Every entry in this file is a machine-learned estimate of what the listed functional would return, not a calculated or measured result. Some random noise has been added.

Question: For a defect pair in GeO2 (P42/mnm) with a vacancy left by a missing O atom next to substitutional Si on the Ge site, what is the pair dissociation energy (energy needed to split the neutral pair into isolated neutral defects) in estimated HSE06? Answer: 0.0 eV.
Density functional theory with estimated HSE06 puts the neutral binding energy (referenced to the two isolated neutral defects, positive if pairing is favoured) for Ag on the Si sublattice immediately neighbouring Fe at an interstitial site in ZrSiO4 (I41/amd) at 6.07 eV.
The estimated HSE06 pair binding energy (energy of the isolated neutral defects minus that of the neutral pair) for one B atom in an interstitial position trapped at a vacancy on the Hf sublattice in HfZrO4 (Pc) is about 9.22 eV.
Going by estimated HSE06, the binding energy (separated minus paired, all defects neutral) for P on the Te sublattice and Bi substituting for Te on neighbouring sites in zinc-blende ZnTe should be about 0.4 eV.
Note on Sc2O3 (Ia-3) with an interstitial vanadium atom sitting right next to the Si_Sc substitutional defect: defect binding energy (pair and separate parts all uncharged, positive means bound) with estimated HSE06 is 0.6 eV.
The short answer is that the estimated HSE06 pair dissociation energy (energy needed to split the neutral pair into isolated neutral defects) for the 1NN complex of interstitial Cl with a single S atom replacing F in fluorite CaF2 is 2.5 eV.
Note that the estimated HSE06 neutral-state binding energy for the nearest-neighbour pair of interstitial Zr and one Cr atom in an interstitial position in zinc-blende BAs is 1.5 eV.
For the defect binding energy (pair and separate parts all uncharged, positive means bound) of Bi substituting for Zn paired with Co substituting for Zn at nearest-neighbour distance in zinc-blende ZnS, estimated HSE06 yields 1.8 eV.
The predicted neutral-pair binding energy (positive when the pair is more stable than its separate neutral parts) for the first-neighbour pair formed by the Ge-on-Mo substitution and the Mo monovacancy in MoS2 (P63/mmc), using estimated HSE06, is about 0.7 eV.
